ML estimates for possibly hypothetical materials

compound, functional, remark, E_form [eV per atom]
amorphous silicon scandium titanium oxynitride (Si0.57Sc0.36Ti0.07O1.067N0.502), ML-r2SCAN meta-GGA, a learned potential made the glass, -2.54
amorphous S0.73Se0.19Si0.08, ML-r2SCAN+D3, a learned potential made the glass, -0.09
amorphous Ge0.68Al0.32O1.84, ML-r2SCAN meta-GGA, a learned potential made the glass, -2.40
amorphous Si0.59Ti0.41Ox, ML-r2SCAN meta-GGA, a learned potential made the glass, -2.94
amorphous yttrium silicon tantalum oxynitride (Y0.6Si0.33Ta0.07O1.372N0.242), ML-r2SCAN meta-GGA, a learned potential made the glass, -3.15
amorphous strontium silicon tantalum oxynitride (Sr0.58Si0.35Ta0.07O0.821N0.423), ML-r2SCAN meta-GGA, a learned potential made the glass, -2.46
amorphous Si24S76, ML-r2SCAN+D3, a learned potential made the glass, -0.46
amorphous Ge0.43Te0.4Si0.17, ML-r2SCAN+D3, a learned potential made the glass, 0.07
amorphous Ta57As26Y17 oxynitride with 29% N, ML-r2SCAN meta-GGA, a learned potential made the glass, -2.24
amorphous Te0.61Sr0.32Ti0.07O1.68, ML-r2SCAN meta-GGA, a learned potential made the glass, -2.02
amorphous Si0.58Y0.42O1.79, ML-r2SCAN meta-GGA, a learned potential made the glass, -3.29
amorphous Si54Ta31Y15 oxide, ML-r2SCAN meta-GGA, a learned potential made the glass, -3.05
amorphous Se0.73Ga0.11Ge0.08Sc0.08, ML-r2SCAN+D3, a learned potential made the glass, -0.36
amorphous Al69Sc17As14 oxide, ML-r2SCAN meta-GGA, a learned potential made the glass, -3.05
amorphous As0.31Si0.26Te0.23Se0.2, ML-r2SCAN+D3, a learned potential made the glass, -0.04
amorphous Sr35Si30Al21Ta14 oxide, ML-r2SCAN meta-GGA, a learned potential made the glass, -3.15
amorphous Si0.55Al0.32Sr0.13O1.71, ML-r2SCAN meta-GGA, a learned potential made the glass, -3.06
amorphous Si60Mg40 oxynitride with 8% N, ML-r2SCAN meta-GGA, a learned potential made the glass, -2.75
amorphous S0.65Si0.25As0.1, ML-r2SCAN+D3, a learned potential made the glass, -0.49
amorphous Te0.35Si0.26Se0.26Sb0.13, ML-r2SCAN+D3, a learned potential made the glass, -0.12
amorphous Ga0.58Mg0.29Ta0.13O1.48, ML-r2SCAN meta-GGA, a learned potential made the glass, -2.52
amorphous germanium aluminum oxynitride (Ge0.8Al0.2O1.051N0.566), ML-r2SCAN meta-GGA, a learned potential made the glass, -1.70
amorphous S0.79Sb0.11As0.1, ML-r2SCAN+D3, a learned potential made the glass, -0.01
amorphous Se0.84Ga0.13Ge0.03, ML-r2SCAN+D3, a learned potential made the glass, -0.13
amorphous Si0.42Sr0.32Al0.26O1.55, ML-r2SCAN meta-GGA, a learned potential made the glass, -3.15
amorphous Al61Si39 oxynitride with 33% N, ML-r2SCAN meta-GGA, a learned potential made the glass, -2.35
amorphous Si59Y23Al18 oxide, ML-r2SCAN meta-GGA, a learned potential made the glass, -3.15
amorphous Se82Al12Ta6 oxide, ML-r2SCAN meta-GGA, a learned potential made the glass, -1.74
amorphous Mg0.65La0.22Si0.07Ta0.06O1.27, ML-r2SCAN meta-GGA, a learned potential made the glass, -3.05
amorphous Se0.32Si0.3Ga0.2S0.18, ML-r2SCAN+D3, a learned potential made the glass, -0.35
amorphous Ti43Si42Y15 oxide, ML-r2SCAN meta-GGA, a learned potential made the glass, -3.09
amorphous S0.69Ge0.23Se0.08, ML-r2SCAN+D3, a learned potential made the glass, -0.15